Estimated by a model fitted to DFT

- tetragonal NbP (001) on top of orthorhombic Ca2Si (100): surrogate r2SCAN+rVV10 (remark: this method failed a lab check: work of separation) work of separation 1.96 J/m²
- tetragonal NbAs (001) on top of orthorhombic ScAlO3 (100): surrogate r2SCAN+rVV10 (remark: this method failed a lab check: work of separation) work of separation 2.24 J/m²
- cubic CoSi2 (111) on top of β-BeO2H2 (001): surrogate r2SCAN+rVV10 (remark: this method failed a lab check: work of separation) work of separation 0.48 J/m²
- NaCl-type ThGe (100) on top of cubic AlAs (110): surrogate r2SCAN+rVV10 (remark: this method failed a lab check: work of separation) work of separation 1.07 J/m²
- Im-3m Mo(110) on P6/mmm LaCu2(10-11): surrogate r2SCAN+rVV10 work of separation 3.12 J/m²
- I4/mmm MoSi2(001) on C2/m In2Si2O7(010): surrogate r2SCAN+rVV10 (remark: this method failed a lab check: work of separation) work of separation 2.53 J/m²
- Fe(110) on NaTaO3(120) (orthorhombic perovskite structure): surrogate r2SCAN+rVV10 (remark: this method failed a lab check: a work of adhesion's change between two substrates) work of separation 1.07 J/m²
- cubic DyH2 (111) on top of cubic SrHg (110): surrogate r2SCAN+rVV10 work of separation 1.11 J/m²
- cubic TbHg (100) on top of hexagonal Mg (0001): surrogate r2SCAN+rVV10 work of separation 1.65 J/m²
- I4/mcm CuAl2(101) on P-3m1 Ag2BaS2(0001): surrogate r2SCAN+rVV10 (remark: this method failed a lab check: work of separation) work of separation 1.31 J/m²
- MAX-phase Ti2AlN (0001) on top of hexagonal Pt2Si3 (0001): surrogate r2SCAN+rVV10 work of separation 4.28 J/m²
- cubic CaS (100) on top of cubic ZnS (100): surrogate r2SCAN+rVV10 work of separation 0.6 J/m²